Approximate values from a learned model (not first-principles results)

Compound & Theory & Remark & Hole barrier from the first layer into the second [eV] \\
\hline
PbZrxTi1−xO3 (x = 0.5)/PbSnO3 heterostructure on LaScO3(001) & an ML model of a dielectric-dependent hybrid + spin-orbit coupling & this method failed a lab check & 0.37 \\
SrTiO3/SrHfxSn1−xO3 (x = 0.25) heterostructure on SrTiO3(001) & an ML model of a dielectric-dependent hybrid + spin-orbit coupling & this method failed a lab check & 1.01 \\
KxAg1−xTaO3 (x = 0.5)/LaxBi1−xGaO3 (x = 0.5) heterostructure on SrTiO3(001) & an ML model of a dielectric-dependent hybrid + spin-orbit coupling & this method failed a lab check & -0.40 \\
β-AlInxGa1−xO3 (x = 0.25)/β-Al1.25In0.25Ga0.5O3 heterostructure on β-Al1.5Ga0.5O3(−201) & an ML model of a dielectric-dependent hybrid + spin-orbit coupling & this method failed a lab check & 0.07 \\
BiAlxGa1−xO3 (x = 0.75)/CaSnO3 heterostructure on K0.5Ag0.5Ta0.75Sb0.25O3(001) & an ML model of a dielectric-dependent hybrid + spin-orbit coupling & this method failed a lab check & 1.41 \\
β-Al0.25In0.5Ga1.25O3/β-(AlxGa1−x)2O3 (x = 0.125) heterostructure on β-Al0.5In0.25Ga1.25O3(−201) & an ML model of a dielectric-dependent hybrid + spin-orbit coupling & this method failed a lab check & 0.34 \\
LaScO3/CaZrxGe1−xO3 (x = 0.5) heterostructure on La0.5Bi0.5ScO3(001) & an ML model of a dielectric-dependent hybrid + spin-orbit coupling & this method failed a lab check & 0.45 \\
β-AlxIn1−xGaO3 (x = 0.5)/β-(AlxGa1−x)2O3 (x = 0.75) heterostructure on β-Al0.25In0.25Ga1.5O3(001) & an ML model of a dielectric-dependent hybrid + spin-orbit coupling & this method failed a lab check & 0.48 \\
KxNa1−xTaO3 (x = 0.5)/BaxPb1−xSnO3 (x = 0.5) heterostructure on BaSnO3(001) & an ML model of a dielectric-dependent hybrid + spin-orbit coupling & this method failed a lab check & 0.09 \\
β-AlxIn1−xGaO3 (x = 0.5)/β-AlxIn1−xGaO3 (x = 0.75) heterostructure on β-AlIn0.25Ga0.75O3(−201) & an ML model of a dielectric-dependent hybrid + spin-orbit coupling & this method failed a lab check & 0.37 \\
KTaO3/SrxPb1−xHfO3 (x = 0.5) heterostructure on PbHfO3(001) & an ML model of a dielectric-dependent hybrid + spin-orbit coupling & this method failed a lab check & -0.69 \\
KTa0.75Sb0.25O3/Ba0.5Pb0.5SnO3 on LaScO3(001) & an ML model of a dielectric-dependent hybrid + spin-orbit coupling & this method failed a lab check & -0.29 \\